Machine-learning estimates, not calculations

{"compound": "SiC", "space_group": "P63mc", "system": "-4 state of Mg_C–V_C pair, 4H", "method": "estimated HSE06", "rate-limiting migration barrier [eV]": 4.38}
{"compound": "HfO2", "space_group": "Pca21", "system": "Pd migration by the interstitial mechanism, polar orthorhombic, charge +2", "method": "ML-estimated r2SCAN", "rate-limiting migration barrier [eV]": 2.18}